formula & symmetry & case & functional & workfunction [eV] \\
\hline
Na$_{2}$HgAl intermetallic & Cmcm & (023) slab & ML-DFT (r2SCAN) & 2.9 \\
Ta$_{2}$AuZn intermetallic & Cmm2 & (001) slab & ML-DFT-PBEsol & 4.5 \\
ZrSr2Co & P4/nmm & (110) surface & ML-DFT (r2SCAN) & 2.8 \\
NbNi2Pt6 & C2/m & (001) surface & ML-DFT (r2SCAN) & 5.1 \\
Pt$_{15}$CuZn$_{4}$ intermetallic & P4/mmm & (001) slab & ML-DFT (r2SCAN) & 5.0 \\
niobium tantalum nitride NbTa$_{5}$N$_{3}$ & C2/m & (010) slab & ML-r²SCAN+rVV10 & 3.8 \\
scandium yttrium silicide Sc$_{3}$Y$_{2}$Si$_{3}$ & P6$_{3}$/mcm & (0001) slab & ML-DFT (r2SCAN) & 2.6 \\
vanadium titanium rhodium boride V$_{2}$TiRhB$_{2}$ & Pmn2$_{1}$ & (120) slab & ML-DFT (r2SCAN) & 4.4 \\
yttrium zirconium carbide Y$_{2}$Zr$_{11}$C$_{12}$ & P$\bar{3}$ & (0001) slab & ML-DFT (r2SCAN) & 3.2 \\
Ba$_{8}$CuAgB$_{3}$P$_{4}$(11$\bar{2}$0) surface & P3m1 & - & ML-DFT (r2SCAN) & 2.2 \\
gadolinium nickel antimonide GdNiSb & Pnma & (013) slab & ML-DFT-PBEsol & 3.6 \\
Y$_{3}$Al$_{18}$Ir intermetallic & P$\bar{4}$2c & (110) slab & ML-DFT (r2SCAN) & 4.1 \\